SrReO₄ (Ama2) / ML-r²SCAN / shear modulus: 40.9 GPa
ReO3 on CdZnTe2(110) / ML-r²SCAN / interface energy: -0.30 J/m²
ZrC (Fm-3m), neutral Zr vacancy, Zr-rich / ML-r²SCAN / formation energy: 8.77 eV
V₃Ir/AlSb(110) stack / ML-r²SCAN / interface energy: 1.13 J/m²
C₁₈H₂₈I₆O₆Zn (P-1) / ML-r2SCAN+rVV10 / formation energy: -0.30 eV per atom
BaCaSn2O6 (Pmn21) / ML-r²SCAN (remark: without LO-TO splitting) / highest zone-center phonon: 735 cm⁻¹
YIrGa₃ (Pnma) / ML-r²SCAN / plasma frequency: 3.56 eV
HfAs₂Pd₇Ru (C2/m) / ML-r²SCAN / estimated band gap: 0.00 eV
Y₆Ge₄IrSe₁₄ (R-3m), one iridium and one yttrium atom with their lattice sites swapped, charge: 0 / ML-r2SCAN+rVV10 / energy to exchange two nearby atoms: 1.46 eV
Cs₂SrAsO₄F (Cmcm) / ML-r²SCAN / electronic permittivity by r2SCAN: 2.70
MoAlGe (Fdd2), (110)-oriented surface / ML-RPBE / adsorption energy of HCOO by RPBE: -1.74 eV
CdTi₂O₅ (Pbam), native cadmium interstitial, at the defect's most favorable μ limit / ML-r2SCAN with HSE06 band edges (remark: further charges may be stable) / formation energy with Fermi level in mid gap: 1.36 eV
amorphous Te₅₀Ga₂₆Al₂₄ / ML-r2SCAN+rVV10 (remark: a learned potential made the glass) / formation energy: -0.32 eV/atom
1L ZrS₃ on a Nb₂CS₂ electrode / ML-r2SCAN+rVV10 / unrelaxed work of separation: 0.29 J/m²
amorphous Si59Mg41 oxynitride with 31% N / ML-r2SCAN+rVV10 (remark: a learned potential made the glass) / formation energy: -2.37 eV/atom
Laves phase Ti₂Ni₃Si, (0001)-oriented surface / an ML model of the study of adsorption in HSE06+D4 (starting from r2SCAN's structures) / adsorption energy of H by HSE06+D4: -0.73 eV
LiPtRhO₄ (P2₁/m) / ML-r²SCAN / shear modulus: 47.4 GPa
junction between Al₀.₁₂₅Ga₀.₈₇₅As₀.₆₈₇₅Sb₀.₃₁₂₅ and Sn grown on InP(001) / ML-HSE06 + SOC (remark: this method failed a lab check) / hole barrier from the first layer into the second: -0.18 eV
amorphous Si53Al47 oxynitride with 38% N / ML-r2SCAN+rVV10 (remark: a learned potential made the glass) / density: 2.91 g/cm³
Sr3YSn12 (P4/mmm) / ML-r²SCAN / phonon-limited resistivity at 300 K: 42.6 μΩ cm
La₂WS₆ (P2₁2₁2₁), (001)-oriented surface, from the bulk band edges / ML-r²SCAN / ionization energy: 5.91 eV
Cs₃Rb₃Pd₂Br₁₀ (Pnna) / ML-r2SCAN+rVV10 / electron effective mass: 5.6 electron masses
La₅Al₁₁ (P4mm) / ML-r²SCAN / shear modulus: 41.8 GPa
TaWSi₄ (C2/m), (10-1)-oriented surface / ML-RPBE / adsorption energy of H by RPBE: -0.31 eV